Machine-learning estimates, not calculations

We ran ML-estimated r2SCAN+rVV10 on the Sc(0001)–C-terminated W$_{2}$C(110) interface (remark: this method has passed no lab check, and failed one on pairs that react) and found that its work of interfacial separation per unit area is 4.23 J/m².
We ran ML-estimated r2SCAN+rVV10 on a cubic SrMg(110)/WC-type ZrTe(10$\bar{1}$1) stack and found that its interface separation energy is 1.46 J/m².
When a fluorite-type NiSi$_{2}$(111)/rhombohedral Bi(0001) stack is calculated with ML-estimated r2SCAN+rVV10, the interface separation energy is 0.62 J/m².
We ran ML-estimated r2SCAN+rVV10 on P4/mmm FePt(001) on P-3m1 Ag2BaS2(0001) (remark: this method failed a lab check: work of separation) and found that its interface separation energy is 1.8 J/m².
When the Ir(111)–TaN-terminated tungsten carbide-type TaN(10$\bar{1}$1) interface is calculated with ML-estimated r2SCAN+rVV10 (remark: this method has passed no lab check, and failed one on pairs that react), the work of interfacial separation per unit area is 3.83 J/m².
When an orthorhombic Ti$_{3}$B$_{4}$(001)/orthorhombic YGe(111) stack is calculated with ML-estimated r2SCAN+rVV10, the interface separation energy is 2.2 J/m².
When a γ′-Cu$_{3}$Al(100)/cubic HfRu(111) stack is calculated with ML-estimated r2SCAN+rVV10, the interface separation energy is 3.69 J/m².
When a cubic CaSe(100)/cubic Ba$_{2}$MgWO$_{6}$(100) stack is calculated with ML-estimated r2SCAN+rVV10, the interface separation energy is 1.38 J/m².
When Pm-3m SrMg(110) on Pn-3m Cu2O(110) is calculated with ML-estimated r2SCAN+rVV10 (remark: this method failed a lab check: work of separation), the interface separation energy is 2.58 J/m².
When the Ce(111)–MoN-terminated MoN(11$\bar{2}$0) interface is calculated with ML-estimated r2SCAN+rVV10 (remark: this method has passed no lab check, and failed one on pairs that react), the work of interfacial separation per unit area is 3.52 J/m².
When a D03 LaMg$_{3}$(111)/rhombohedral Al$_{2}$O$_{3}$(0001) stack is calculated with ML-estimated r2SCAN+rVV10 (remark: this method failed a lab check: work of separation), the interface separation energy is 2.09 J/m².
We ran ML-estimated r2SCAN+rVV10 on a 1T-PtTe$_{2}$(0001)/hexagonal Zr$_{5}$Si$_{3}$(0001) stack and found that its interface separation energy is 2.08 J/m².
When an orthorhombic MgB$_{4}$(101)/rhombohedral RbTbSe$_{2}$(10$\bar{1}$4) stack is calculated with ML-estimated r2SCAN+rVV10, the interface separation energy is 1.37 J/m².
When P-3m1 Zr5Te6(10-11) on Im-3m Cr(110) is calculated with ML-estimated r2SCAN+rVV10, the interface separation energy is 1.72 J/m².
We ran ML-estimated r2SCAN+rVV10 on Cmcm NiB(010) on I4/mcm Co2B(110) and found that its interface separation energy is 4.29 J/m².
When I4/mmm TaNi2(112) on Fm-3m LaS(100) is calculated with ML-estimated r2SCAN+rVV10, the interface separation energy is 2.3 J/m².